ML estimates for real and hypothetical materials:

β-Al0.5In0.25Ga1.25O3/β-Ga0.75Al1.25O3 heterostructure, strained to β-Al0.25In0.25Ga1.5O3 (010)
functional: an ML model of a dielectric-dependent hybrid+SOC
remark: this method failed a lab check
conduction-band offset (β-Al1.25Ga0.75O3 minus β-Al0.5In0.25Ga1.25O3): 1.01 eV

ZnAlSiN3 (I-42d)
functional: ML-r2SCAN
remark: without LO-TO splitting
ω_max(Γ): 880 1/cm